compound & space group & system & theory & remark & result \\
\hline
glassy C-H-Y-N (17 at.% H, 15 at.% Y and 5 at.% N, balance C, mass density 2.329 g cm⁻³) & - & - & ML-r²SCAN+rVV10 & a learned potential made the glass & formation energy -0.11 eV/atom \\
O$_2$SSeSr$_2$Zn$_2$ & P3m1 & Mg substitutional on Zn (MgZn) & ML-r²SCAN with HSE06 band edges & further charges may be stable & transition level above valence band (0/-1) 3.47 eV \\
cesium selenide (Cs$_2$Se) & Fm-3m & - & ML-r²SCAN+rVV10 & without LO-TO splitting & top optical phonon 105 cm-1 \\
crystalline TiTaN$_2$ in contact with a-HfO$_2$, with 2 interfacial O atoms per nm² & - & - & ML-DFT-r2SCAN & a learned potential made the glass & unrelaxed work of separation 3.57 J/m² \\
Ti$_2$MoPd intermetallic & P4/mmm & (0 0 1) surface plane & ML-DFT-r2SCAN & - & adsorption energy of OOH by r2SCAN 1.86 eV \\
amorphous Sb21As23Se56 & - & - & ML-r²SCAN with HSE06's shift & a learned potential made the glass; this method failed a lab check & estimated Tauc gap 1.39 eV \\
CdInPSe$_3$Sr$_2$ & P-1 & - & ML-r²SCAN+rVV10 & - & mean electron mass 0.243 m_e \\
AgCuO$_4$S & I-4 & Ni substitutional on Cu (NiCu) & ML-r²SCAN with HSE06 band edges & further charges may be stable & transition level above valence band (0/-1) 2.45 eV \\
Sc3GaFe6O9 & P-43m & - & ML-DFT-r2SCAN & - & shear modulus 37.8 GPa \\
barium iron oxide (BaFe$_2$O$_4$) & P4$_2$/mbc & H at an interstitial site ($\mathrm{H_{i}}$), in the growth limit that most favours this defect & ML-r²SCAN with HSE06 band edges & further charges may be stable & formation energy with Fermi level in mid gap 0.84 eV \\
Co(10-10)–single-layer antimonene interface & - & - & ML-r²SCAN+rVV10 & - & unrelaxed work of separation 2.33 J/m² \\
orthorhombic TiGe$_2$(010)/orthorhombic Sr$_2$Sn(101) & - & - & ML-r²SCAN+rVV10 with HSE06 band edges & this method failed a lab check & electron barrier 0.20 eV \\
HoMgHg intermetallic & Pnma & (1 0 0) surface plane & ML-DFT-PBEsol & - & work function 2.95 eV \\
O$_7$Sc$_2$Si$_2$ & C2/m & - & ML-r²SCAN+U & - & hole mass 3.7 m_e \\
glassy Se-S-Ge-Ag (20 at.% S, 14 at.% Ge and 2 at.% Ag, balance Se) & - & - & ML-r²SCAN+rVV10 & a learned potential made the glass & formation energy -0.02 eV/atom \\
Br$_4$F$_2$H$_3$Rb$_3$ & C2 & - & ML-DFT-r2SCAN & - & estimated band gap 4.85 eV \\